HfO2 (Pnma), Sc on Hf's site, in the growth that favours it most; ML-r2SCAN with HSE06 band edges (remark: further charges may be stable); defect formation energy with EF halfway between the VBM and CBM 0.3 eV
AuW on amorphous HfSiO4; ML-r²SCAN (remark: a learned potential made the glass); unrelaxed Wad 0.4 J/m2
La5Mg3N7 (P6_3/mmc, #194); ML-r²SCAN; formation energy per atom -1.2 eV atom⁻¹
film of fcc platinum(111) on K2PtO2(011) (Immm); ML-r2SCAN+rVV10 (remark: this method failed a lab check); work of separation per unit area 0.9 J/m2
Al4As2Se3 (0 1 0) surface (Cc, #9), from the bulk band edges; ML-HSE06; valence band maximum below the vacuum level 6.1 eV
CdCu2S4Si (P-1, #2); ML-r2SCAN+rVV10; isotopically pure average lattice thermal conductivity at 300 K (r2SCAN, BTE) 2.7 W/mK
HgO4W (Pca2_1, #29), lanthanum dopant on a mercury site (La_Hg); an ML model of the study of a defect (r2SCAN+rVV10, against HSE06's band edges, with one trapped carrier's self-interaction removed) (remark: further charges may be stable); defect formation energy for a midgap Fermi level, minimized over the allowed atomic chemical potentials 0.1 eV
SrCu2Al (Pnma); ML-r²SCAN; estimated band gap 0.0 eV
Na3S6TiV2 (C2/m, #12); ML-r²SCAN; CBM effective mass 4 m₀
N4SiTi6 (P6_3/mmc, #194); ML-r²SCAN; average linear thermal expansion coefficient at 300 K 7 ×10⁻⁶ K⁻¹
MnOSbSm (P4/nmm, #129); ML-r²SCAN (remark: without LO-TO splitting); highest Γ-point phonon frequency 440 1/cm
AlF5Sr (P2_1, #4); ML-HSE06; electronic dielectric constant 2.0
silver-germanium-sulfur glass (7 at.% Ag, 2 at.% Ge and 91 at.% S); ML-r2SCAN with HSE06's shift (remark: a learned potential made the glass; this method failed a lab check); estimated Tauc-plot optical bandgap 1.8 eV
Al2O11Sn4 (P-1, #2); ML-r2SCAN+rVV10; estimated band gap 2.4 eV
AlBaLaS4 (P2_1/m, #11); ML-r2SCAN and r2SCAN+rVV10; electronic dielectric constant 5.1
silicon-tellurium-selenium glass (48 at.% Si, 31 at.% Te and 21 at.% Se); ML-r2SCAN+rVV10 (remark: a learned potential made the glass); mass per unit volume 3.8 g/cm³
amorphous B0.8Ti0.2O1.37N0.15 on 4H-SiC; ML-r2SCAN with hybrid band edges (remark: a learned potential made the glass; this method failed a lab check); electron tunneling barrier 1.3 eV
CuGaIrZn (F-43m, #216); ML-r²SCAN; bulk modulus B0 183 GPa
B4BaSe7 (Pmn2_1, #31); ML-r²SCAN; estimated band gap 2.6 eV
Cu4NbPt2W (Amm2, #38); ML-r2SCAN, quasi-harmonic to first order; αV/3 at 300 K (r2SCAN) 10 ×10⁻⁶ K⁻¹
Ag3Sn/zinc oxide (0001) Schottky contact; ML-r2SCAN with HSE06 band edges (remark: this method failed a lab check); ΦBn -0.2 eV
bilayer of CuNiTe4; ML-r2SCAN+rVV10 (remark: this method failed a lab check); separation energy per unit area 0.57 J/m2
KO8S2Tl (P-1, #2); ML-HSE06; estimated band gap 3.8 eV
amorphous Si68Mg20Ti12 oxide; ML-r²SCAN (remark: a learned potential made the glass); estimated bandgap with tail states 3.2 eV
Ba2Cu27MoO36Ti (I4/m, #87); ML-r2SCAN+U; estimated band gap 0.0 eV
Ag15AuB16O32 (1 -1 0) surface (P1, #1), from the bulk band edges; ML-HSE06; valence band maximum below the vacuum level 6.4 eV
Si26.7Y7.4La3O51N12 glass; an ML model of a learned potential; density (d) 3.4 g/cm³
La4GaTe3C3N7 (P-1), (011) surface, from the bulk band edges; ML-r2SCAN+rVV10; valence band maximum below the vacuum level 4.9 eV
AuNa2O2Rb (0 1 2) surface (Fmmm, #69); ML-r2SCAN+rVV10; surface formation energy 0.6 J/m2
Rh3TaZn2 (P4/mmm, #123); ML-r²SCAN; bulk modulus B0 214 GPa
CsNaLiPrCl6 (P1); ML-r2SCAN+rVV10; mh 7 m₀
KLaO4Si (1 2 1) surface (Pnma, #62); ML-RPBE; Ead of H using RPBE 0.8 eV